A fitted model's guesses for real and hypothetical materials (not calculations):

At the ML-r2SCAN+rVV10 level, amorphous Si58Sn42 oxide (remark: a learned potential made the glass) shows a density of 3.84 g/cm³.
According to ML-r2SCAN+rVV10 with HSE06 band edges, α-In$_{2}$Se$_{3}$ monolayer (tetrahedral In down) supported on 1T-TaS$_{2}$ (remark: this method failed a lab check) has an E$_{c}$ − E$_{F}$ at the interface of 1.10 eV.
At the ML-r2SCAN+rVV10 level, Pb$_{2}$As$_{2}$Se$_{6}$ [P2$_{1}$/c] shows a mean κ$_{lat}$ at 300 K with no phonon–isotope scattering (r2SCAN phonon BTE) of 0.42 W m⁻¹ K⁻¹.
According to ML-r2SCAN meta-GGA, a (20$\bar{2}$1)-oriented surface of Zr$_{3}$Nb$_{6}$GeW$_{6}$ [P3] has a surface energy γ of 2.61 J/m2.
According to ML-r2SCAN meta-GGA, amorphous Si49Y46Al5 oxynitride with 33% N (remark: a learned potential made the glass) has a predicted electronic band gap taking tail states into account of 3.50 eV.
At the ML-r2SCAN meta-GGA level, KNaGa$_{2}$O$_{4}$ [I$\bar{4}$] shows a formation energy of -2.02 eV per atom.
At the ML-r2SCAN+rVV10 level, TiO$_{2}$(110) (P4$_{2}$/mnm) with a hexagonal Ta$_{2}$GaC(0001) overlayer (remark: this method failed a lab check) shows an interface separation energy of 2.55 J/m2.
At the ML-r2SCAN meta-GGA level, a (010)-oriented surface of Co$_{3}$(VO$_{4}$)$_{2}$ [P2$_{1}$/c] (from the bulk band edges) shows an ionization energy of 6.91 eV.
At the ML-r2SCAN+rVV10 with HSE06 band edges level, the Ta$_{2}$O$_{5}$(111)/Zn(0001) interface shows an E$_{c}$ − E$_{F}$ at the interface of 0.82 eV.
At the ML-r2SCAN with HSE06 band edges level, interstitial La in LaNa2Se2 [Pnma] (in the growth that favours it most) (remark: further charges may be stable) shows a formation energy for E$_{F}$ in the middle of the band gap of 2.45 eV.
At the ML model of the study of a defect (r2SCAN, against HSE06's band edges) level, interstitial H in Ba3Y2O6 [I4/mmm] (remark: further charges may be stable) shows a mid-gap defect formation energy in the most favourable chemical-potential limit of 0.40 eV.
At the ML-r2SCAN+rVV10 level, the TaB(101)/Ir(111) interface (remark: this method failed a lab check) shows a work of interfacial separation per unit area of 5.01 J/m2.